# Values estimated by a neural network for possibly hypothetical materials

Ta4C3 (R-3m) / ML-r²SCAN / electron-phonon resistivity at 300 K: 21.9 uOhm cm
(20-1) Nb₂CoB₂ surface (No. 4) / ML-r²SCAN / nitrogen adsorption energy calculated with the r²SCAN functional: -2.05 eV
(10-10) LiSrLaAs₂ surface (No. 186), from the bulk band edges / ML-HSE06 / ionization energy: 3.43 eV
(100) La₂MgMnO₆ surface (No. 14) / ML-r2SCAN+U+rVV10 / E_surf: 1.68 J/m2
Nb₂Se (No. 87) / ML-PBEsol / modulus of rigidity: 64 GPa
Ag₂CdHfTeSe₃ (No. 8), selenium vacancy (V_Se) / ML-r2SCAN+rVV10 with HSE06 band edges (remark: further charges may be stable) / acceptor level (-1/0) above E_v: 1.46 eV
NaP (sodium monophosphide) (No. 19), oxygen substituting for phosphorus (O_P) / ML-r2SCAN with HSE06 band edges (remark: further charges may be stable) / acceptor level (-1/0) above E_v: 0.75 eV
Bi₂AlO₅ (No. 26) / ML-HSE06 / ΔE_f: -1.60 eV/atom
PbCdZnF6 (P-31c) / ML-r²SCAN / estimated band-gap energy: 4.16 eV
Pbcn CaB₂O₄(101)/Cm AlGa₃P₄(010) [wurtzite (11-20)] / ML-r2SCAN+rVV10 (remark: this method failed a lab check) / interfacial work of separation: 0.69 J/m2
P2₁/m HfSe₃(001)/Fd-3m Ge(100), coincidence cell 3 / ML-r2SCAN+rVV10 (remark: this method failed a lab check) / interfacial work of separation: 0.68 J/m2
N-terminated diamond(001)/ScRh₃ interface / ML-r2SCAN with HSE06 band edges (remark: this method failed a lab check) / n-type Schottky barrier: 3.33 eV
Ca₆Sc₃Bi₅O₅ (No. 107) / ML-r2SCAN+rVV10 / bulk modulus K: 58 GPa
HgₓZn₁₋ₓSe (x = 0.3125)/InₓAl₁₋ₓP (x = 0.5625) heterojunction, pseudomorphic on Ge(001) / ML-HSE06+SOC (remark: this method failed a lab check) / CBO (In₀.₅₆₂₅Al₀.₄₃₇₅P − Hg₀.₃₁₂₅Zn₀.₆₈₇₅Se): 0.77 eV
AgMg2AlS4 (I-42m), Mg vacancy / ML-HSE06 (remark: further charges may be stable) / acceptor level (-1/0) above E_v: 1.01 eV
Y2O3 (Ia-3), Cl on O's site, in the growth that favours it most / ML-r2SCAN with HSE06 band edges (remark: further charges may be stable) / defect formation energy E^f for a mid-gap Fermi level: -0.01 eV